Estimated by a model fitted to DFT

* film of Y2BiO2(001) on platinum(100): ML-predicted r2SCAN+rVV10 work of separation 4.03 J/m2
* film of TaRu(111) on potassium chloride (110): ML-predicted r2SCAN+rVV10 (remark: this method failed a lab check: work of separation) work of separation 0.82 J/m2
* film of TiGa3(001) on titanium nitride (100): ML-predicted r2SCAN+rVV10 work of separation 1.82 J/m2
* chromium(110)/dinickel silicide (101): ML-predicted r2SCAN+rVV10 (remark: this method has passed no lab check, and failed one on pairs that react) work of separation 4.33 J/m2
* film of Ta3B2(100) on Ta4AlC3(0001): ML-predicted r2SCAN+rVV10 work of separation 4.97 J/m2
* film of LiPd(10-11) on lutetium(10-11): ML-predicted r2SCAN+rVV10 work of separation 2.86 J/m2
* Pm-3m YbHg(110) on I4/mcm Nb5Si3(101): ML-predicted r2SCAN+rVV10 work of separation 2.5 J/m2
* film of gallium fluoride (01-12) on OsAl2(001): ML-predicted r2SCAN+rVV10 work of separation 1.52 J/m2
* film of zirconium disilicide (010) on Co2MnAl(100): ML-predicted r2SCAN+rVV10 work of separation 4.14 J/m2
* film of rhenium(0001) on strontium chloride (111): ML-predicted r2SCAN+rVV10 (remark: this method failed a lab check: work of separation) work of separation 0.62 J/m2
* film of magnesium(0001) on yttrium platinum antimonide (110): ML-predicted r2SCAN+rVV10 (remark: this method failed a lab check: work of separation) work of separation 1.51 J/m2
* film of cubic copper(I) iodide (111)B on Sb2Te2Se(0001): ML-predicted r2SCAN+rVV10 work of separation 0.27 J/m2
* film of magnesium(0001) on actinium(110): ML-predicted r2SCAN+rVV10 work of separation 1.27 J/m2
* Ce(001) on O-ended PtCoO2(0001) (delafossite structure): ML-predicted r2SCAN+rVV10 (remark: this method has passed no lab check, and failed one on pairs that react) work of separation 5.24 J/m2
* film of Ti2AlC(0001) on chromium antimonide (0001): ML-predicted r2SCAN+rVV10 work of separation 3.07 J/m2
* film of cesium tellurium bromide (111) on barium fluoride (111): ML-predicted r2SCAN+rVV10 work of separation 0.28 J/m2
* TiAl(101) on Si-ended RuSi(111) (caesium chloride structure): ML-predicted r2SCAN+rVV10 (remark: this method has passed no lab check, and failed one on pairs that react) work of separation 3.29 J/m2
* P42/nmc HfO2(001) on R-3c InF3(10-14): ML-predicted r2SCAN+rVV10 work of separation 1.84 J/m2
* titanium nitride (001)/iridium oxide (100): ML-predicted r2SCAN+rVV10 (remark: this method has passed no lab check, and failed one on pairs that react) work of separation 2.75 J/m2
* film of lanthanum antimonide (100) on Sr2Nb5O9(001): ML-predicted r2SCAN+rVV10 work of separation 0.84 J/m2
* film of barium sulfide (100) on AlInP2(001) [zincblende (100)]: ML-predicted r2SCAN+rVV10 work of separation 0.68 J/m2
* Pnnm NiSb2(101) on I4/m Ti4O5(100): ML-predicted r2SCAN+rVV10 work of separation 1.67 J/m2
* film of Pd2Ge(11-21) on tetragonal molybdenum dioxide (100): ML-predicted r2SCAN+rVV10 work of separation 1.02 J/m2
* film of Y3Ge5(001) on SrPd2(100): ML-predicted r2SCAN+rVV10 work of separation 2.58 J/m2